Values estimated by a neural network for materials that may not exist.

We ran ML-r2SCAN+rVV10 on the (211) surface of Ba2PtGeO6 [Fm-3m] and found that its ionization energy is 5.12 eV.
When the point defect Cs_i in cesium copper magnesium sulfide (CsCuMgS2) [I-4m2] is calculated with ML-HSE06 (remark: further charges may be stable), the transition level above valence band (+1/0) is 2.82 eV.
When cesium niobium sulfide (Cs3Nb2S11) [C2/c] is calculated with ML-r2SCAN+rVV10, with PBEsol+U's ε∞, the static permittivity is 7.4.
When B4IrRu8Pt2Rh19 [R3m] is calculated with ML-r2SCAN, the plasma frequency is 4.47 eV.
We ran ML-r2SCAN on the Pt3Ba/a-Al2O3 interface, interfacial oxygen 7 nm⁻² (remark: a learned potential made the glass; this method failed a lab check) and found that its effective work function is 4.60 eV.
We ran ML-r2SCAN+rVV10 on trigonal SiO2(10-10) covered by KrF2(112) (remark: this method failed a lab check) and found that its work of separation is 2.60 J/m².
When the Pt-Ag compound PtAg7 [Fm-3m] is calculated with ML-r2SCAN, the phonon-limited resistivity at 300 K is 2.75 μΩ cm.
We ran ML-r2SCAN+D3 on amorphous As9Se73Si18 (remark: a learned potential made the glass) and found that its formation energy is -0.20 eV/atom.